Neural-network predictions for known or invented materials:

non-crystalline 77.7SiO2-14.3Ta2O5-8TiO2 (mol%) was studied in an ML model of a learned potential, where its ρ equals 3.44 g cm⁻³. Within ML-r2SCAN meta-GGA, Zn2Co6Si3Pt7 (F-43m) is found to have an elastic shear modulus of 61 GPa. Within ML-r2SCAN meta-GGA, Ti10Zn2Co3Ni6 (Pna21) is found to have a predicted bandgap of 0.00 eV. Y2Zn2Se5 (C2221) was studied in ML-HSE06 hybrid DFT, where its predicted bandgap equals 2.16 eV. Ba4CdLa2 (I4/mmm) was studied in ML-r2SCAN meta-GGA, where its predicted bandgap equals 0.00 eV. Mn6Cu6Rh7Au18 (C2/m) was studied in ML-r2SCAN meta-GGA, where its Drude plasma frequency equals 3.60 eV. a (101)-oriented SbAsO3 surface (Pnma) (from the bulk band edges) was studied in ML-HSE06 hybrid DFT, where its VBM depth below vacuum equals 6.12 eV. Fm-3m K2SnCl6(111) on Immm Rb2PtS2(011) was studied in ML-r²SCAN+rVV10 with HSE06 band edges, where its band offset VBM(K2SnCl6) − VBM(Rb2PtS2) equals -3.09 eV. Within ML-r²SCAN+rVV10, an Os (0001) contact to WSi2N4 monolayer is found to have a work of adhesion W_adh for rigid separation of 0.45 J/m². Within ML-r2SCAN meta-GGA, a (100)-oriented Y3RhPd2 surface (Pnma) is found to have a surface energy γ of 1.21 J/m². α-silicon nitride-structured Si3N4 (10−10) covered by Ba (110) was studied in ML-r²SCAN+rVV10 with HSE06 band edges, where its φBn equals 3.35 eV. an Ag (100) contact to PbI2 monolayer was studied in ML-r²SCAN+rVV10 with HSE06 band edges (remark: this method failed a lab check), where its φBn equals -0.25 eV. Mn2GaCr3O8 (R-3m) was studied in ML-r²SCAN+U, with HSE06's ε∞, where its total (electronic + ionic) dielectric constant equals 9.8. S on N's site in Hf3N4 (I-43d) was studied in ML-DD-RSH-CAM (remark: further charges may be stable), where its (0/1+) level relative to the valence band maximum equals 1.96 eV. Within ML-r2SCAN meta-GGA, Zr3Cu2Ir7 (Cmmm) is found to have a ΔHf of -0.66 eV atom⁻¹. S on N's site in GaN (Fm-3m) was studied in ML-DD-RSH-CAM (remark: further charges may be stable), where its (0/1+) level relative to the valence band maximum equals 2.59 eV.